Surrogate-model predictions for possibly hypothetical materials (not calculations).

At the ML-r2SCAN+rVV10 with HSE06 band edges level, Fm-3m BaTe(100) on R-3m GaGeTe(0001) shows a VBM of BaTe relative to GaGeTe of 0.02 eV.
At the ML-r2SCAN+rVV10 with HSE06 band edges level, Fm-3m SrTe(100) on I41/a SrAu2O4(100) shows a VBM of SrTe relative to SrAu2O4 of 1.49 eV.
At the ML-r2SCAN+rVV10 with HSE06 band edges level, the tetragonal Ga2AsP(001) [zincblende (100)]/cubic indium phosphide (100) heterojunction shows a VBM of Ga2AsP relative to InP of 0.26 eV.
At the ML-r2SCAN+rVV10 with HSE06 band edges level, the hexagonal molybdenum disulfide (0001)/tetragonal strontium disulfide (100) heterojunction shows a VBM of MoS2 relative to SrS2 of -0.71 eV.
At the ML-r2SCAN+rVV10 with HSE06 band edges level, the tetragonal InGaSb2(100) [zincblende (110)]/orthorhombic ruthenium diantimonide (010) heterojunction shows a VBM of InGaSb2 relative to RuSb2 of 0.52 eV.
At the ML-r2SCAN+rVV10 with HSE06 band edges level, the tetragonal HgCdTe2(112) [zincblende (110)]/cubic strontium zirconate (100) heterojunction, coincidence cell 3 shows a VBM of HgCdTe2 relative to SrZrO3 of 2.08 eV.
At the ML-r2SCAN+rVV10 with HSE06 band edges level, the cubic boron phosphide (111)B/trigonal praseodymium oxysulfide (0001) heterojunction (remark: 4f levels left out) shows a VBM of BP relative to Pr2O2S of 1.91 eV.
At the ML-r2SCAN+rVV10 with HSE06 band edges level, the trigonal germanium dioxide (10-11)/cubic gallium phosphide (110) heterojunction shows a VBM of GeO2 relative to GaP of -3.06 eV.
At the ML-r2SCAN+rVV10 with HSE06 band edges level, the trigonal CaMg2As2(10-11)/hexagonal tungsten disulfide (0001) heterojunction shows a VBM of CaMg2As2 relative to WS2 of 1.11 eV.
According to ML-r2SCAN+rVV10 with HSE06 band edges, the trigonal tin disulfide (0001)/tin selenide (100) [Pnma] heterojunction has a VBM of SnS2 relative to SnSe of -2.01 eV.
According to ML-r2SCAN+rVV10 with HSE06 band edges, the cubic rubidium fluoride (100)/tetragonal nickel fluoride (100) heterojunction has a VBM of RbF relative to NiF2 of 0.99 eV.
At the ML-r2SCAN+rVV10 with HSE06 band edges level, P-4m2 InGaSb2(100) [zincblende (110)] on P-3m1 SnSe2(0001) shows a VBM of InGaSb2 relative to SnSe2 of 1.18 eV.
At the ML-r2SCAN+rVV10 with HSE06 band edges level, the cubic xenon(110)/monoclinic bismuth dioxide (001) heterojunction shows a VBM of Xe relative to BiO2 of -0.60 eV.
According to ML-r2SCAN+rVV10 with HSE06 band edges, the cubic lead telluride (110)/zircon-type terbium phosphate (100) heterojunction (remark: 4f levels left out) has a VBM of PbTe relative to TbPO4 of 3.85 eV.
At the ML-r2SCAN+rVV10 with HSE06 band edges level, the trigonal tin disulfide (0001)/hexagonal calcium oxide (0001)A heterojunction shows a VBM of SnS2 relative to CaO of -1.05 eV.
At the ML-r2SCAN+rVV10 with HSE06 band edges level, the rhombohedral antimony telluride (0001)/scheelite calcium tungstate (112) heterojunction, coincidence cell 2 shows a VBM of Sb2Te3 relative to CaWO4 of 3.64 eV.
According to ML-r2SCAN+rVV10 with HSE06 band edges, the cubic sodium bromide (110)/rhombohedral BiAlO3(11-20) heterojunction has a VBM of NaBr relative to BiAlO3 of 0.01 eV.
At the ML-r2SCAN+rVV10 with HSE06 band edges level, the cubic rubidium bromide (110)/rock-salt lithium fluoride (100) heterojunction, coincidence cell 2 shows a VBM of RbBr relative to LiF of 2.98 eV.
According to ML-r2SCAN+rVV10 with HSE06 band edges, Ia-3 Lu2O3(100) on Fd-3m C(110), fit 3 has a VBM of Lu2O3 relative to C of -0.97 eV.
According to ML-r2SCAN+rVV10 with HSE06 band edges, Pnma SrHfO3(001) on I41/a HfGeO4(001) has a VBM of SrHfO3 relative to HfGeO4 of 0.32 eV.
At the ML-r2SCAN+rVV10 with HSE06 band edges level, Fddd Sc2Se3(001) on Pmc21 AlInN2(010) [wurtzite (10-10)], fit 3 shows a VBM of Sc2Se3 relative to AlInN2 of 0.94 eV.
According to ML-r2SCAN+rVV10 with HSE06 band edges, the rhombohedral indium monoselenide (0001)/P-AuBr(001) heterojunction has a VBM of InSe relative to AuBr of 0.15 eV.
At the ML-r2SCAN+rVV10 with HSE06 band edges level, the half-Heusler NdPdBi(110)/tetragonal tin dioxide (100) heterojunction (remark: 4f levels left out) shows a VBM of NdPdBi relative to SnO2 of 3.62 eV.
At the ML-r2SCAN+rVV10 with HSE06 band edges level, the cubic gallium phosphide (110)/orthorhombic Si2CN4(100) heterojunction shows a VBM of GaP relative to Si2CN4 of 1.49 eV.